A fitted model's guesses for materials that may not exist:

With ML-DFT-r2SCAN, we obtain for the (102) surface of LiEu4B3N6 [P4mm] a surface energy γ of 0.88 J/m2.
With ML-r2SCAN+rVV10, we obtain for AlRh (221) [No. 221] a surface energy γ of 2.52 J/m2.
Calculations on NbCo<sub>6</sub>Ir<sub>2</sub> (100) [No. 139] with ML-DFT-r2SCAN yield a surface energy γ of 2.54 J/m2.
Calculations on Al<sub>3</sub>Ga<sub>7</sub>W<sub>2</sub>C (010) [No. 63] with ML-DFT-r2SCAN yield a surface energy γ of 1.20 J/m2.